Surrogate-model predictions for known or invented materials (not calculations).

| crystal | method | remark | ideal work of separation [J m-2] |
|---|---|---|---|
| cubic ZrMo2(110)/cubic Si(100), fit 2 | ML-r2SCAN+rVV10 | this method failed a lab check | 4.2 |